Compound, Space group, System, Method, Ionization potential [eV]
Ni3WO6, R-3, (0001) surface, ML-r²SCAN+U, 5.84
rhombohedral Sc₂GeSe₄(101̄1) surface, R3̄m, -, ML-r²SCAN+rVV10, 5.42
trigonal CrSrTeO₆(112̄0) surface, P312, -, ML-r²SCAN, 5.86
orthorhombic BiZnAgF₆(010) surface, Cmcm, -, ML-r²SCAN, 6.48
monoclinic C₇H₁₂O₆(101̄) surface, P2₁, -, ML-r²SCAN+rVV10, 6.12
trigonal MnSn₂Cl₆(0001) surface, P3̄, -, ML-r²SCAN+rVV10, 6.63
tetragonal PbAgNaF₆(110) surface, P4₂nm, -, ML-r²SCAN+rVV10, 7.43
hexagonal ordered GaTe₀.₇₅S₀.₂₅(0001) surface, P6₃/mmc, -, ML-r²SCAN+rVV10, 5.26
triclinic Ga₂TlAlP₄(101̄) surface, P1, -, ML-r²SCAN, 5.48
monoclinic Be₂OS₂Cl₄(102) surface, P2₁, -, ML-r²SCAN, 6.96
CdTe2, Pnnm, (101) surface, ML-r²SCAN+rVV10, 4.93
orthorhombic La₂SrO₄(100) surface, Cmce, -, ML-r²SCAN, 4.76